Estimates from a network trained on simulations for known or invented materials

When TcZr (Pm-3m, #221) is calculated with ML-r²SCAN, the rms Fermi velocity is 7.5 ×10⁵ m/s.
When GaNb5Ge3 (P6_3/mcm, #193) is calculated with ML-r²SCAN, the rms Fermi velocity is 3.3 ×10⁵ m/s.
We ran ML-r²SCAN on Cu3Si2Ni27Sn4 (P4/mmm, #123) and found that its rms Fermi velocity is 1.9 ×10⁵ m/s.
We ran ML-r²SCAN on Zr5Ti12Ca (C2/m, #12) and found that its rms Fermi velocity is 1.8 ×10⁵ m/s.
When Mn3NbRe2 (Imm2, #44) is calculated with ML-r²SCAN, the rms Fermi velocity is 1.8 ×10⁵ m/s.
When Cu3NiSe4 (P4_2/m, #84) is calculated with ML-r²SCAN, the rms Fermi velocity is 2.7 ×10⁵ m/s.
When InTi2Pd9 (P4/mmm) is calculated with ML-r²SCAN, the rms Fermi velocity is 4.4 ×10⁵ m/s.
We ran ML-r²SCAN on Pt8Pd9In6Mg18 (P6_3mc, #186) and found that its rms Fermi velocity is 5.4 ×10⁵ m/s.
When Ca4PtAl3 (P4/mmm) is calculated with ML-r²SCAN, the rms Fermi velocity is 7.1 ×10⁵ m/s.
We ran ML-r²SCAN on Os3PtAl4 (Pmmm) and found that its rms Fermi velocity is 7.1 ×10⁵ m/s.
When Ca6MgAl3In2Pd4Rh2 (Amm2) is calculated with ML-r²SCAN, the rms Fermi velocity is 4.5 ×10⁵ m/s.
When Al2GaMgLa (Imm2, #44) is calculated with ML-r²SCAN, the rms Fermi velocity is 4.7 ×10⁵ m/s.
When Pt9ZrCa2 (P4/mmm, #123) is calculated with ML-r²SCAN, the rms Fermi velocity is 3.9 ×10⁵ m/s.
When AgSn12Zr3 (P4/mmm, #123) is calculated with ML-r²SCAN, the rms Fermi velocity is 5.6 ×10⁵ m/s.
When Ir24Mo5 (I-43m, #217) is calculated with ML-r²SCAN, the rms Fermi velocity is 3.2 ×10⁵ m/s.
When Rh6Ir5Zn (P2/m, #10) is calculated with ML-r²SCAN, the rms Fermi velocity is 3.7 ×10⁵ m/s.